# ML estimates (not first-principles results)

CsY(SeO₃)Cl₂ in P2₁/c; ML-HSE; estimated band gap: 6.11 eV
Cs₃KNa₂Bi₂ in P3m1; ML-G0W0 with spin-orbit coupling; estimated band gap: 0.73 eV
LiTiRhGe in P3̄m1; ML-HSE; estimated band gap: 1.06 eV
Ni₂CdGeTeS₃ in Cm; ML-HSE06 with spin-orbit coupling; estimated band gap: 0.79 eV
BaTiTeO₆ in P312; ML-HSE; estimated band gap: 4.10 eV
SrPr₂Se₄ in Pnma; ML-HSE (remark: 4f levels left out); estimated band gap: 2.03 eV
Cs3Rh2I9 in P4; ML-HSE; estimated band gap: 1.77 eV
HAg₅Se₃ in P4/nbm; ML-HSE06 with spin-orbit coupling; estimated band gap: 0.28 eV
NaLuZn₂F₈ in P2₁; ML-HSE; estimated band gap: 7.02 eV
MnRh₂O₄ in Fd3̄m; ML-HSE; estimated band gap: 2.82 eV
La₂MgHfO₆ in P2₁/c; ML-HSEsol; estimated band gap: 6.26 eV
Fr3KFe4Se8 in C2/c; ML-HSE; estimated band gap: 2.10 eV
MgSiAsP in I2₁2₁2₁; ML-HSE06 with spin-orbit coupling; estimated band gap: 1.80 eV
C₁₀H₇Br₅O₂ in Cc; ML-HSE; estimated band gap: 4.26 eV
LaIr4Ge3P9 in R3; ML-HSE; estimated band gap: 0.80 eV
CuNiFeSe₃ in P2₁/m; ML-HSE; estimated band gap: 0.00 eV
C6H6InNO8S in P-1; ML-HSE; estimated band gap: 4.13 eV
Cs3SnF7 in P4/mbm; ML-HSE; estimated band gap: 6.34 eV
RbCdInSe₃ in C2/c; ML-HSE; estimated band gap: 2.14 eV
K₂Sc₂B₂TeO₁₀ in P2₁/c; ML-HSE; estimated band gap: 5.14 eV
Se₇H₁₂O₁₀SBa in Cc; ML-HSE; estimated band gap: 3.80 eV
TlHo5Te4 in P4/mbm; ML-HSE (remark: 4f levels left out); estimated band gap: 0.00 eV
TiNbGa₆ in R3̄; ML-HSE; estimated band gap: 0.00 eV
Mn₅N₂Te₂ in Pbam; ML-HSE06 with spin-orbit coupling; estimated band gap: 0.98 eV